Predictions of a model fitted to DFT for known or invented materials.

Task: estimate the ML-HSE06 result for the (001) facet of Al1 Se3 Ti1 in P212121 (from the bulk band edges).
Answer: ionization potential (IP) 5.88 eV

Q: What does ML-r2SCAN give for the (001) facet of zinc silicon arsenide in I-42d (from the bulk band edges)?
A: The ionization potential (IP) is 5.43 eV.

Task: estimate the ML-r2SCAN result for the (100) surface of Ba4Sr2In3Ru3O18 in I4/mmm (from the bulk band edges).
Answer: ionization potential (IP) 5.30 eV

Task: estimate the ML-HSE06 result for the (110) facet of Ag2 Ge1 Hg2 O5 in P2/c (from the bulk band edges).
Answer: ionization potential (IP) 6.49 eV

Task: estimate the ML-r²SCAN+rVV10 result for the (211) facet of Pr2 S5 U1 in Pnma (from the bulk band edges) (remark: 4f levels left out).
Answer: ionization potential (IP) 4.71 eV

Task: estimate the ML-HSE06 result for the (010) surface of MgGa2C2 in Pnnm (from the bulk band edges).
Answer: ionization potential (IP) 3.69 eV

Q: What does ML-r²SCAN+rVV10 give for the (100) facet of cobalt chromite in Fd-3m (from the bulk band edges)?
A: The ionization potential (IP) is 5.02 eV.

Q: What does ML-r²SCAN+rVV10 give for the (100) facet of C6H4Cl3N in P21 (from the bulk band edges)?
A: The ionization potential (IP) is 6.08 eV.